Task: estimate the ML-r2SCAN and r2SCAN+rVV10 result for GeTe [R3m, rhombohedral].
Answer: ionic permittivity 46

Task: estimate the ML-r2SCAN and r2SCAN+rVV10 result for Tl2AlAsS3 [Cm, monoclinic].
Answer: ionic permittivity 13

Q: What does ML-r2SCAN+U and HSE06 give for Ti3Mn3Ge2O15 [P-1, triclinic]?
A: The ionic permittivity is 17.

Task: estimate the ML-r2SCAN and HSE06 result for Rb2CeO3 [C2/m].
Answer: ionic permittivity 12

Q: What does ML-r2SCAN and r2SCAN+rVV10 give for Pb3CdSe4 [R-3m]?
A: The ionic permittivity is 77.

Task: estimate the ML-r2SCAN result for PtAlSiSe4 [P21, monoclinic].
Answer: ionic permittivity 2.4

Task: estimate the ML-r2SCAN and r2SCAN+rVV10 result for the barium bismuth vanadium oxide BaBiVO5 [P1, triclinic].
Answer: ionic permittivity 10

Task: estimate the ML-r2SCAN+U and HSE06 result for the barium yttrium cobalt oxide BaYCo4O7 [Cc, monoclinic].
Answer: ionic permittivity 12

Q: What does ML-r2SCAN give for C14H12Cl2OS [P1]?
A: The ionic permittivity is 0.7.

Task: estimate the ML-r2SCAN result for the rubidium lithium rhodium hydride Rb2LiRhH6 [P-3m1, trigonal].
Answer: ionic permittivity 3.5

Task: estimate the ML-r2SCAN result for the calcium zinc iron oxide Ca3ZnFe5O14 [P321, trigonal].
Answer: ionic permittivity 16

Q: What does ML-r2SCAN and r2SCAN+rVV10 give for C40H26Br2 [C2, monoclinic]?
A: The ionic permittivity is 0.35.

Q: What does ML-r2SCAN and HSE06 give for the sodium strontium gallium oxide NaSr3GaO6 [C2/c, monoclinic]?
A: The ionic permittivity is 8.

Q: What does ML-r2SCAN and r2SCAN+rVV10 give for CdGa2Te2Se2 [C2, monoclinic]?
A: The ionic permittivity is 3.0.

Q: What does ML-r2SCAN give for Si2GeP3IrPt2 [P213, cubic]?
A: The ionic permittivity is 6.

Task: estimate the ML-r2SCAN result for ordered Mg0.5Hg0.5SiN2 [I-4, tetragonal].
Answer: ionic permittivity 7

Q: What does ML-r2SCAN+U and HSE06 give for CuGeSnF6 [P312, trigonal]?
A: The ionic permittivity is 20.

Task: estimate the ML-r2SCAN result for C4H6N3NaO6 [P21/c, monoclinic].
Answer: ionic permittivity 2.1

Q: What does ML-r2SCAN and r2SCAN+rVV10 give for Mg4PoSe3 [C2/m, monoclinic]?
A: The ionic permittivity is 11.

Task: estimate the ML-r2SCAN result for ordered Sn0.25Ge0.5Si0.25 [I-42d, tetragonal].
Answer: ionic permittivity 0.24

Task: estimate the ML-r2SCAN result for RaSc2Si2O8 [C2/c].
Answer: ionic permittivity 9

Task: estimate the ML-r2SCAN+U and HSE06 result for Ir2MnTeO6 [R3, rhombohedral].
Answer: ionic permittivity 8

Q: What does ML-r2SCAN+U and HSE06 give for AgNiPO4 [Cmcm, orthorhombic]?
A: The ionic permittivity is 7.

Task: estimate the ML-r2SCAN+U and HSE06 result for Ra2Ca3NpMn2O10 [P-1, triclinic].
Answer: ionic permittivity 14